ML-HSE06 on a learned potential's paths predicts that S interstitial migration in Ba4TeS3 (#215) (path: the easiest) has an activation energy for migration of 0.63 eV.
ML-r2SCAN predicts that Sc solute in Al at 500 K has a Gibbs energy of GB segregation of -0.38 eV.
ML-r2SCAN+rVV10 with HSE06 band edges predicts that Al2O3(01−12) (corundum type) with a Zr(0001) overlayer has an electron injection barrier of 3.32 eV.
ML-r2SCAN+rVV10 with HSE06 band edges predicts that Sr-terminated orthorhombic perovskite-structured SrZrO3(101) with a Bi(0001) overlayer has an electron injection barrier of 2.92 eV.
ML-r2SCAN+U+rVV10 predicts that LiNbO3 (#148) has a shear modulus G of 42.3 GPa.
ML-r2SCAN predicts that amorphous Al56La26N18 oxide (remark: a learned potential made the glass) has a static dielectric constant of 13.5.
ML-r2SCAN predicts that Ba2Y5Cu12Pd8 (#115) has a heat of formation of -0.42 eV per atom.
ML-r2SCAN gives the TiNi–CdS(10-10) interface an energy per unit interface area of -0.53 J m-2.
ML-r2SCAN gives Ti2Pd8P (#71) an estimated VBM–CBM gap of 0.00 eV.
ML-r2SCAN+rVV10 with HSE06 band edges predicts that a film of C2/m Ni3Sn4(100) on P-3m1 Pr2O2S(0001) (remark: this method failed a lab check; 4f levels left out) has an electron injection barrier of 1.38 eV.
ML-r2SCAN gives Y2Co2SnSiC (#8) a heat of formation of -0.56 eV per atom.
ML-r2SCAN+U+rVV10 gives InCl3 (#148) (remark: without LO-TO splitting) a top zone-centre optical mode of 300 cm^-1.
ML-HSE06 + SOC gives the ZnxMg1−xSe (x = 0.5)/Si1−xGex (x = 0.59375) heterojunction, strained to GaAs (001) (remark: this method failed a lab check) a VBM of Zn0.5Mg0.5Se relative to Si0.40625Ge0.59375 of -1.63 eV.
ML-r2SCAN+rVV10 predicts that CaMg3Te4 (#164) has a bulk modulus K of 41.6 GPa.
ML-r2SCAN gives Li2BeF4 (#66) (at 300 K) a phonon thermal conductivity of the isotopically pure crystal of 4.0 W/(m·K).
ML-r2SCAN+rVV10 gives a C2/m NbSb2(001)/P63mc AlN(0001)B stack, coincidence cell 2 (remark: this method failed a lab check) a work of separation per unit area of 2.82 J m-2.